Estimates, from a fitted model

ML-estimated forbidden gap [eV]:
FeP3.2As0.8: 0.26
BiCaTe3: 0.42
ScO0.06N0.94 (Fm-3m): 1.3
NaGe0.78W1.22O6 (Fd-3m): 3.9
FeTm2Te4: 0.53
Bi6Cu3O10Cl: 1.9
BaCsB5O9: 4.7
Bi2Se2.57S0.43: 0.37
GeO3: 4.4
OsBr4: 1.2
CuGeAsS (R3m): 1.2
MoSe0.99O1.01: 1.4
Dy2Se3: 1.8
TbNdO3: 5.0
PbAgCuO2: 1.7
Bi5La2F21: 4.7
Cs2Zn3Te4 (Ibam): 2.7
Sb0.08Sc0.92TlSe2: 0.9
Cs2SnBr5.4I0.6: 2.3
AlRb3O3: 4.3
Tl2Te2PdSe6: 1.0
VSc5Ge2S8: 1.1
Zn3V2As2S13: 1.8
Sr2AsHSe5: 1.8